Surrogate-model predictions

ML-r2SCAN+rVV10 run on hexagonal NdGa2 (0001)/cubic InP (111)B (remark: this method failed a lab check: work of separation) finished: ideal work of separation (W_sep) = 2.76 J/m^2
ML-r2SCAN+rVV10 run on hexagonal TaB2 (10-12)/cubic HfRu (100) finished: ideal work of separation (W_sep) = 5.45 J/m^2
ML-r2SCAN+rVV10 run on tetragonal FePt (001)/cubic LaP (100) (remark: this method failed a lab check: work of separation) finished: ideal work of separation (W_sep) = 2.42 J/m^2
ML-r2SCAN+rVV10 run on hexagonal ZrB2 (10-11)/cubic Rh (111) finished: ideal work of separation (W_sep) = 5.04 J/m^2
ML-r2SCAN+rVV10 run on hexagonal Os (0001)/monoclinic Pd7Se2 (001) finished: ideal work of separation (W_sep) = 3.31 J/m^2
ML-r2SCAN+rVV10 run on cubic YZn (110)/tetragonal CuMnAs (100) finished: ideal work of separation (W_sep) = 2.3 J/m^2
ML-r2SCAN+rVV10 run on cubic Ti2C (110)/tetragonal Sn (110) finished: ideal work of separation (W_sep) = 3.68 J/m^2
ML-r2SCAN+rVV10 run on cubic SrTl (100)/orthorhombic Ag3Sn (100) finished: ideal work of separation (W_sep) = 1.59 J/m^2
ML-r2SCAN+rVV10 run on P42/mnm ZnF2(101) on P-3m1 BaMg2Bi2(0001) finished: ideal work of separation (W_sep) = 0.96 J/m^2
ML-r2SCAN+rVV10 run on hexagonal NbSe2 (0001)/hexagonal Ru (0001) finished: ideal work of separation (W_sep) = 2.03 J/m^2
ML-r2SCAN+rVV10 run on cubic PaN (111)/cubic LaZn (111) finished: ideal work of separation (W_sep) = 2.2 J/m^2
ML-r2SCAN+rVV10 run on cubic Pt (111)/cubic CuAu3 (110) finished: ideal work of separation (W_sep) = 3.05 J/m^2
ML-r2SCAN+rVV10 run on Fd-3m Fe3O4(111) on P6/mmm FeSn(10-10) finished: ideal work of separation (W_sep) = 1.69 J/m^2
ML-r2SCAN+rVV10 run on P63mc MoN(11-20) on I-42d AgAlS2(103) (remark: this method failed a lab check: work of separation) finished: ideal work of separation (W_sep) = 1.87 J/m^2
ML-r2SCAN+rVV10 run on cubic LuIr2 (111)/cubic Pd (111) finished: ideal work of separation (W_sep) = 4.31 J/m^2
ML-r2SCAN+rVV10 run on orthorhombic NbB (001)/cubic YSb (100) finished: ideal work of separation (W_sep) = 2.42 J/m^2
ML-r2SCAN+rVV10 run on I41/amd Sn(101) on C2/m In2Si2O7(010) (remark: this method failed a lab check: work of separation) finished: ideal work of separation (W_sep) = 1.47 J/m^2
ML-r2SCAN+rVV10 run on Sc(0001) on Mo-ended MoB2(0001) (rhombohedral MoB2 structure) (remark: this method has passed no lab check, and failed one on pairs that react) finished: separation work = 3.68 J/m^2
ML-r2SCAN+rVV10 run on Pnnm Zr2Se(010) on Pnma GeS(100) (remark: this method failed a lab check: work of separation) finished: ideal work of separation (W_sep) = 2.09 J/m^2
ML-r2SCAN+rVV10 run on tetragonal In (101)/W (110) [Im-3m] finished: ideal work of separation (W_sep) = 3.02 J/m^2
ML-r2SCAN+rVV10 run on cubic YPt2 (110)/cubic Au (100) finished: ideal work of separation (W_sep) = 2.8 J/m^2
ML-r2SCAN+rVV10 run on cubic HfRu (110)/orthorhombic Ag3PS4 (100) (remark: this method failed a lab check: work of separation) finished: ideal work of separation (W_sep) = 2.24 J/m^2
ML-r2SCAN+rVV10 run on W (100) [Im-3m]/hexagonal Ti3SiC2 (10-12) finished: ideal work of separation (W_sep) = 5.04 J/m^2
ML-r2SCAN+rVV10 run on Pm-3m SrHg(110) on Pnnm Pd2B(010) finished: ideal work of separation (W_sep) = 2.26 J/m^2
ML-r2SCAN+rVV10 run on Ce(111) on TaC(110) (rock salt structure) (remark: this method has passed no lab check, and failed one on pairs that react) finished: separation work = 4.55 J/m^2
ML-r2SCAN+rVV10 run on tetragonal Zr5Te4 (110)/cubic Ir (110) finished: ideal work of separation (W_sep) = 3.02 J/m^2
ML-r2SCAN+rVV10 run on P4/mmm BaNb4O6(001) on Pm-3m KZnF3(100) (remark: this method failed a lab check: work of separation) finished: ideal work of separation (W_sep) = 2.15 J/m^2
ML-r2SCAN+rVV10 run on P4/nmm CaHI(001) on P63mc GaN(11-20) finished: ideal work of separation (W_sep) = 0.27 J/m^2
ML-r2SCAN+rVV10 run on cubic Mo (100)/cubic LaPt2 (110) finished: ideal work of separation (W_sep) = 3.61 J/m^2
ML-r2SCAN+rVV10 run on hexagonal Nb3Se4 (10-10)/cubic PrMg2 (110) finished: ideal work of separation (W_sep) = 1.82 J/m^2
ML-r2SCAN+rVV10 run on P63/m Nb3S4(11-20) on P63/mmc Ru(10-10) finished: ideal work of separation (W_sep) = 2.51 J/m^2
ML-r2SCAN+rVV10 run on orthorhombic CuTe (001)/orthorhombic Ti9Se2 (010) finished: ideal work of separation (W_sep) = 1.12 J/m^2